Calculated results with some random noise added

Crystal & Case & Functional & Binding energy of the +1 complex [eV] \\
\hline
monoclinic HfO2 & N on the O sublattice with one In atom in place of a host Hf atom as its nearest neighbour & approximate HSE06 & 0.68 \\